Approximate values: calculated results with some random noise added.

In the case of Ca on Al's site next to Ge on Al's site in wurtzite AlN (P63mc), the transition level above valence band (0/-2) from approximate PBE0 is 5.6 eV.
Here the transition level above valence band (-1/-2) for the Sc-Ti pair (ScHf–TiHf) in orthorhombic HfO2 (Pca2_1, No. 29) is given by approximate HSE06 hybrid DFT as about 3.35 eV.
Approximate HSE06 hybrid DFT predicts the metastable transition level below conduction band (+1/0) for Sn on Ge's site next to interstitial F in zinc-blende SiGe (F-43m, an ordered alloy) (remark: Sn_Ge–F_i(0) may not be converged) to be about 0.8 eV.
Approximate r2SCAN meta-GGA transition level above valence band (-1/-2) for the Hf-Hf pair (HfSi–HfSi) in β-Si3N4: 4.29 eV.
Our approximate r2SCAN meta-GGA estimate of the solute-vacancy binding energy (positive if they attract) for vacancy-mediated Al diffusion on the Au sublattice in Au is 0.1 eV.
For Ti_i migration in tetragonal ZrSiO4 (I4_1/amd, No. 141, zircon-type, q = +2, unpaired electrons: 2), the migration barrier (along [0 0 1]) at the approximate HSE06 hybrid DFT level of theory is about 0.43 eV.
The short answer is that the approximate r2SCAN meta-GGA binding energy (positive if they attract) (Ga_Cd(+1) + v_Te(+2) → Ga_Cd–v_Te(+3)) for the Ga-vacancy pair (GaCd–VTe) in CdTe is -0.94 eV.
With approximate HSE06 with spin–orbit coupling, the electron barrier from the first layer into the second for the GaAs/GaP0.125As0.875 heterojunction on a (110) GaAs substrate is about 0.04 eV.
Going by approximate r2SCAN meta-GGA, the lowest energy found relative to the nearest pair (charge 0, 4.9 Å apart) for the Se-Zn pair (SeP–ZnIn) in InP should be 0.02 eV.
Note on the Si-F pair (Si_C–F_i) in 4H-SiC: metastable transition level above valence band (+1/0) with approximate HSE06 hybrid DFT is 1.9 eV.
